* hexagonal Pr$_4$NS$_3$I$_3$ (P6$_3$mc): ML-DFT (r2SCAN) largest thin-film piezoelectric coefficient e$_{31}$,f 0.105 C/m2
* MgZrIrAl (F-43m): ML-DFT (r2SCAN) largest thin-film piezoelectric coefficient e$_{31}$,f 0.77 C/m2
* tetragonal LaBIn$_4$Se$_8$ (P$\bar{4}$2m): ML-DFT (r2SCAN) largest thin-film piezoelectric coefficient e$_{31}$,f 0.38 C/m2
* triclinic BaLi$_2$SiSe$_3$S (P1): ML-r2SCAN+rVV10 and r2SCAN largest thin-film piezoelectric coefficient e$_{31}$,f 0.312 C/m2
* CsZn(NO2)3 (#146): ML-DFT (r2SCAN) largest thin-film piezoelectric coefficient e$_{31}$,f 0.122 C/m2
* tetragonal W$_2$SBr$_4$Cl$_4$O (I4): ML-r2SCAN+rVV10 and r2SCAN largest thin-film piezoelectric coefficient e$_{31}$,f 0.132 C/m2
* Cs3VO(PO3)(O2)2 (Cm): ML-DFT (r2SCAN) largest thin-film piezoelectric coefficient e$_{31}$,f 0.237 C/m2
* monoclinic ZnAg$_2$F$_{12}$ (C2): ML-r2SCAN+rVV10 and r2SCAN largest thin-film piezoelectric coefficient e$_{31}$,f 0.101 C/m2